{"compound": "Co₁₀Hg₃Cd₂Sn₅S₂₀", "space_group": "C2", "method": "ML-r2SCAN", "compression modulus [GPa]": 60}
{"compound": "Bi₂TeO₆", "space_group": "C2", "method": "ML-r2SCAN", "compression modulus [GPa]": 77}